Estimates only: a machine-learned model predicted what each named method would give, and no value below is a calculation or measurement. Some random noise has been added.

Method: ML-estimated HSE06; property: association energy (energy released on pairing, with all species neutral); structure: Sc at an interstitial site and the Ni_i defect in adjacent positions in the zinc-blende ZnS lattice; value: 1.17 eV.
With the ML-estimated HSE06 functional, the binding energy (cost of moving the two defects far apart, all species neutral) for monolayer MoTe2 with vanadium at a site normally held by Te sitting right next to substitutional Ca on the Te site works out to 0.7 eV.
We consider one P atom in place of a host Ti atom paired with As at a site normally held by O at nearest-neighbour distance in rutile TiO2, for which the ML-estimated HSE06 neutral complex binding energy is 2.8 eV.
With the ML-estimated HSE06 functional, the association energy (energy released on pairing, with all species neutral) for F on the O sublattice as a nearest neighbour of substitutional N on the O site in hafnon, HfSiO4 works out to 5.3 eV.
The neutral-pair binding energy (positive when the pair is more stable than its separate neutral parts) for the Zn_Sc substitutional defect as a nearest neighbour of N on the O sublattice in Sc2O3 (Ia-3), according to ML-estimated HSE06, is about 0.4 eV.
In ML-estimated HSE06, the pair dissociation energy (energy needed to split the neutral pair into isolated neutral defects) associated with an interstitial Zr atom and an extra Cl atom between lattice sites on neighbouring sites in In0.5Ga0.5As, with In and Ga in alternate (001) planes (the real alloy is mostly random) is 1.1 eV.
Turning to a pair of adjacent defects in bixbyite Sc2O3 comprising Sr occupying one Sc site and F occupying one O site, the ML-estimated HSE06 pair dissociation energy (energy needed to split the neutral pair into isolated neutral defects) amounts to about 5.4 eV.
Here the pair binding energy (neutral charge states, negative if unbound) for a pair of adjacent defects in ZnS (F-43m) comprising Ru on the Zn sublattice and a single Pd interstitial is given by ML-estimated HSE06 as 1.11 eV.
Going by ML-estimated HSE06, the neutral binding energy (referenced to the two isolated neutral defects, positive if pairing is favoured) for Sb occupying one Se site paired with a single N atom replacing Se at nearest-neighbour distance in monolayer WSe2 should be about 1.2 eV.
The ML-estimated HSE06 result for the pair binding energy of Al2O3 (C2/m) with Se substituting for O sitting right next to Sc at an interstitial site (remark: all defects neutral) is -0.3 eV.
Based on ML-estimated HSE06, the neutral-pair binding energy for interstitial Cl and one Si atom in place of a host Sb atom in adjacent positions in the GaSb (F-43m) lattice is estimated at 0.6 eV.
Using ML-estimated HSE06, we find that the pair binding energy (energy of the isolated neutral defects minus that of the neutral pair) for the nearest-neighbour pair of the Ni interstitial and one F atom in place of a host O atom in quartz-type GeO2 is about 0.8 eV.
ML-estimated HSE06 neutral-pair binding energy (positive when the pair is more stable than its separate neutral parts) for the first-neighbour pair formed by an empty Al lattice site and the S_i defect in α-Al2O3: 8.5 eV.
For the Hf_Sc substitutional defect paired with substitutional C on the O site at nearest-neighbour distance in Sc2O3, the binding energy (neutral pair relative to its separate neutral parts, positive if bound) expected from ML-estimated HSE06 is about 2.98 eV.
Going by ML-estimated HSE06, the pairwise binding energy for the Se_C substitutional defect next to N at a site normally held by C in 4H-SiC (remark: all defects neutral) should be 1.5 eV.
